Machine-learning estimates, not calculations

bixbyite In2O3 (space group Ia-3, no. 206), sulfur substituting for oxygen paired with silicon substituting for indium (S_O–Si_In) / ML-estimated HSE06 hybrid DFT (remark: shallow levels aren't counted) / transition level ε(5+/3+) measured from the VBM: 0.81 eV